Machine-learning estimates (not calculations).

When Lu on Ca's site in CaF2 [Fm-3m] is calculated with ML-HSE06 hybrid DFT (remark: further charges may be stable), the transition level above valence band (+1/0) is 8.4 eV.
When monoclinic AsAu₇Ba₂ [Cc] is calculated with ML-r2SCAN meta-GGA, the plasma frequency is 2.8 eV.
When rhombohedral As₇InO₃₆Te₈ [R-3c] is calculated with ML-r2SCAN meta-GGA, the mean electron mass is 1.9 electron masses.
When amorphous Co₄₂Fe₃₄Sc₁₅Si₉ is calculated with ML-r2SCAN meta-GGA (remark: a learned potential made the glass; the modulus is about 15% above a fully relaxed glass's), the Young's modulus is 129 GPa.
When orthorhombic O₃TeZn [Pbca] is calculated with ML-DFT (PBEsol), the shear modulus is 26 GPa.
When amorphous 92.1SiO₂–4.7Nb₂O₅–3.1MgO (mol%) is calculated with ML-HSE06 hybrid DFT (remark: a learned potential made the glass), the predicted gap with tail states is 4.9 eV.
We ran ML-r2SCAN meta-GGA on hexagonal Cr₂F₉K₃ [P6₃/mmc] and found that its electronic permittivity is 2.2.
When the Y_Ag defect in tetragonal AgSe₂Y [I-42d] is calculated with ML-r²SCAN+rVV10 with HSE06 band edges (remark: further charges may be stable), the transition level above valence band (+1/0) is 2.0 eV.
When PaCoRh [F-43m] is calculated with ML-r2SCAN meta-GGA, the bulk modulus is 177 GPa.
We ran ML-r²SCAN+D3 on amorphous As29Si24S47 (remark: a learned potential made the glass) and found that its predicted gap without tail states is 2.2 eV.
We ran ML-r²SCAN+rVV10 on monolayer PtS2 on Ti(0001) and found that its unrelaxed work of separation is 5.7 J/m².
We ran ML-r2SCAN meta-GGA on Ba3InGa2Sn12 [Immm] and found that its plasma frequency is 3.8 eV.
When monoclinic alumina(100) on top of lanthanum nitride (100) is calculated with ML-r²SCAN+rVV10 (remark: this method failed a lab check), the work of separation is 0.9 J/m².
When orthorhombic Gd₂O₄Sr [Pnma] is calculated with ML-DFT (PBEsol), the static permittivity is 24.
When tetragonal Mg₃Pd₁₂Sc [P4/mmm] is calculated with ML-r2SCAN meta-GGA, the shear modulus is 46 GPa.
We ran ML-r²SCAN+rVV10 on amorphous 37.9Ta₂O₅–35.9GeO₂–26.2PbO (mol%) (remark: a learned potential made the glass) and found that its density is 6.9 g/cm³.